These calculated values have been blurred a little, so none is exact

approximate HSE run on wurtzite AlN in P63mc, C on N's site next to Mg on Al's site finished: complex binding energy (C_N[+1] + Mg_Al[-1] → (C_N-Mg_Al)[0], positive = bound) = 0.81 eV
approximate HSE run on anatase O2Ti in I4_1/amd, tetragonal, N_O–Y_Ti center finished: complex binding energy (N_O[-1] + Y_Ti[-1] → (N_O-Y_Ti)[-2], positive = bound) = -0.25 eV
approximate HSE run on monoclinic HfO2 in P2_1/c, monoclinic, C_O–V_O center (remark: C_O–v_O(+8) may not be converged; the host may rearrange around C_O(+6); C_O(+6) may not be converged) finished: complex binding energy (Fermi level at the host's own trapped hole's level, positive = bound) = -2.41 eV
approximate HSE run on hexagonal GaN, In_Ga–Sn_Ga center finished: complex binding energy (In_Ga[0] + Sn_Ga[+1] → (In_Ga-Sn_Ga)[+1], positive = bound) = -0.24 eV
approximate HSE run on diamond cubic Si in Fd-3m, Pt on Si's site next to Se on Si's site finished: complex binding energy (Pt_Si[0] + Se_Si[+2] → (Pt_Si-Se_Si)[+2], positive = bound) = 0.85 eV
approximate HSE run on h-BN, C_B–C_B center finished: complex binding energy (C_B[0] + C_B[0] → (C_B-C_B)[0], positive = bound) = -0.07 eV
approximate HSE run on 4H-CSi, F_C–V_C center finished: complex binding energy (F_C[+1] + V_C[-1] → (F_C-V_C)[0], positive = bound) = 2.42 eV
approximate HSE run on rhombohedral AlLaO3 in R-3c, rhombohedral, F_O–V_La center finished: complex binding energy (F_O[+1] + V_La[0] → (F_O-V_La)[+1], positive = bound) = 0.1 eV
approximate HSE run on baddeleyite (O2Zr), Hf_Zr–Ta_Zr center finished: complex binding energy (Fermi level at the host's own trapped hole's level, positive = bound) = 0.1 eV
approximate HSE run on bixbyite In2O3 in Ia-3, C on O's site next to Mo on In's site (remark: a level of C_O–Mo_In may be missing) finished: complex binding energy (neutral defects, positive = bound) = 2.18 eV
approximate HSE run on CaF2 in Fm-3m, vacancy of Ca next to interstitial F (remark: the host may rearrange around v_Ca(0)) finished: complex binding energy (neutral defects, positive = bound) = 1.33 eV
approximate HSE run on cubic Sc2O3 in Ia-3, Mg on Sc's site next to Mg on Sc's site finished: complex binding energy (Mg_Sc[-1] + Mg_Sc[-1] → (Mg_Sc-Mg_Sc)[-2], positive = bound) = -0.46 eV